ML-r2SCAN+rVV10 with HSE06 band edges predicts that a carbon-for-boron substitution (CB) in boron nitride in P6₃/mmc (in the growth limit that most favours this defect) (remark: further charges may be stable) has a ΔHf (EF = E_VBM + Eg/2) of 2.2 eV.
ML-HSE06 gives KZr2O4N5·2H2O in P1 an estimated VBM–CBM gap of 4.4 eV.
ML-r2SCAN+rVV10 gives a-Nb₂O₅-La₂O₃-SiO₂ (molar ratio 75.7:18.4:5.8) (remark: a learned potential made the glass) a Young modulus of 69 GPa.
ML-r2SCAN+rVV10 predicts that PaH₂Br₂ in R3̄m has an estimated VBM–CBM gap of 0.1 eV.